Learned estimates of DFT results for materials that may not exist (not simulated directly)

ML-r²SCAN+rVV10 with HSE06 band edges run on Be(0001) on MgF2(101) (rutile structure) finished: electron barrier = 3.68 eV
ML-r²SCAN+rVV10 with HSE06 band edges run on CuZn(110) on cubic perovskite-structured KTaO3(110) finished: electron barrier = -0.34 eV
ML-r²SCAN+rVV10 with HSE06 band edges run on Re(0001) on cubic perovskite-structured KMgF3(110) finished: electron barrier = 3.45 eV
ML-r²SCAN+rVV10 with HSE06 band edges run on Sb(0001) on zircon-structured HfSiO4(100) finished: electron barrier = 2.67 eV
ML-r²SCAN+rVV10 with HSE06 band edges run on Ag(111) on YAlO3(100) (orthorhombic perovskite structure) finished: electron barrier = 3.37 eV
ML-r²SCAN+rVV10 with HSE06 band edges run on W(110) on Ga2O3(11−20) (corundum type) finished: electron barrier = 0.45 eV
ML-r²SCAN+rVV10 with HSE06 band edges run on AgMg(110) on SiC(11−20) (4H type) finished: electron barrier = 1.62 eV
ML-r²SCAN+rVV10 with HSE06 band edges run on Sn(100) on ZrO2(210) (polar orthorhombic hafnia type) finished: electron barrier = 1.83 eV
ML-r²SCAN+rVV10 with HSE06 band edges run on Ti(0001) on orthorhombic perovskite-structured LaInO3(100) finished: electron barrier = 0.61 eV
ML-r²SCAN+rVV10 with HSE06 band edges run on Mg(0001) on rutile-structured ZnF2(100) finished: electron barrier = 0.49 eV
ML-r²SCAN+rVV10 with HSE06 band edges run on TiN(001) on Sc2O3(110) (bixbyite structure) finished: electron barrier = 1.50 eV
ML-r²SCAN+rVV10 with HSE06 band edges run on Fe(110) on ilmenite-structured MgTiO3(0001) finished: electron barrier = 1.05 eV